Na2Cr2O7 (P-1, triclinic) by ML-r2SCANh → static relative permittivity 6.9
LaHf2Fe3Pt6O22 (P-1, triclinic), temperature: 300 by ML-r²SCAN → direction-averaged phonon thermal conductivity of the isotopically pure crystal at 300 K from the Boltzmann transport equation with r2SCAN 10.9 W/(m·K)
BL VAgAs2Se6 by ML-r2SCAN+rVV10 (remark: this method failed a lab check) → interfacial work of separation 0.306 J m-2
Li3BN2 (P21/c, monoclinic), S atom occupying a N lattice site by ML-HSE (remark: further charges may be stable) → donor level (+/0) above Ev 3.19 eV
Ba4Sr3In2Rh3F32(010) slab (C2221, orthorhombic), from the bulk band edges by ML-r²SCAN → ionization potential 7.29 eV
rhombohedral KErTe2(10-14)/tetragonal Ca2ZnN2(001), fit 2 by ML-r2SCAN+rVV10 with HSE06 band edges (remark: 4f levels left out) → VBO (KErTe2 − Ca2ZnN2) -0.24 eV
hexagonal Hf(0001) grown on monoclinic Ag2ZnSiO4(010) by ML-r2SCAN+rVV10 (remark: this method failed a lab check) → separation work 3.67 J m-2
PtAl2 in contact with Si(110) by ML-r2SCAN with HSE06 band edges (remark: this method failed a lab check) → ΦBn 0.69 eV
Sc2Cu3Al(10-10) slab (P63/mmc, hexagonal) by ML-r²SCAN → WF 3.42 eV
Ta3N2 (I4/mmm, tetragonal) by ML-HSE → estimated bandgap energy 0.00 eV
SrC2 (Pbcm, orthorhombic) by ML-r²SCAN → formation energy from the elements -0.05 eV/atom
Ni2MnSnO4(010) slab (Pc, monoclinic) by ML-r2SCAN+U → surface energy γ 0.81 J m-2
Ru (P63/mmc), dilute Sb solute by ML-r²SCAN → enthalpy of dissolution of the solute from its elemental form 1.01 eV
Li2TeO4(013) slab (Fddd, orthorhombic) by ML-r²SCAN → ionization potential 7.38 eV
BaSn3O4 (P-62c, hexagonal), interstitial Pd atom by an ML model of the study of a defect (r2SCAN, against HSE06's band edges) (remark: further charges may be stable) → defect formation energy (DFE) with EF at the center of the band gap, under defect-favoring growth conditions 1.63 eV
Ac2TiO5 (Pna21, orthorhombic) by ML-r²SCAN → formation energy from the elements -3.62 eV/atom